Machine-learning estimates, not calculations

ML-estimated r2SCAN+rVV10 run on trigonal Si3N4(10-10)/cubic ZrOS(110) interface finished: work of separation per unit area = 2.33 J/m^2
ML-estimated r2SCAN+rVV10 run on monoclinic Nb2O5(100)/tetragonal SrCu2O2(100) interface finished: work of separation per unit area = 1.46 J/m^2